Values estimated by a neural network for materials that may not exist

Q: What does ML-DFT (r2SCAN) give for Tl₂Ag₂US₄ (space group P2/m, #10)?
A: The static dielectric constant is 22.1.

Task: estimate the ML-DFT (r2SCAN) result for Fe₄TiInAl₂ (space group R3̄m, #166).
Answer: bulk modulus 120 GPa

Task: estimate the ML-r2SCAN+rVV10 result for Rb₂Y₂B₂S₆O (space group P2₁, #4) (at a temperature of 300 K).
Answer: isotopically pure lattice thermal conductivity 0.75 W/(m K)

Task: estimate the ML-r2SCAN with hybrid band edges result for amorphous Al0.6Hf0.4O1.24N0.31 on InGaAs2 (remark: a learned potential made the glass; this method failed a lab check).
Answer: electron barrier 2.69 eV

Q: What does ML-r2SCAN+rVV10 give for NbAl₃ (001) [I4/mmm] with a fcc Al (100) overlayer (remark: this method failed a lab check)?
A: The work of separation is 2.95 J/m².

Task: estimate the ML-r2SCAN, from the Fermi surface result for Nb₃Cr₃GaTe₈ (space group I4̄m2, #119).
Answer: mean plasma frequency 1.51 eV

Q: What does ML-DFT (r2SCAN) give for Al2Ge2O7 (space group Fdd2) (at 300 K)?
A: The isotopically pure lattice thermal conductivity is 10.1 W/(m K).

Q: What does an ML model of a dielectric-dependent hybrid + SOC give for the KNbO₃/YInO₃ heterojunction grown on NdGaO₃(001) (remark: this method failed a lab check)?
A: The hole barrier from the first layer into the second is -0.21 eV.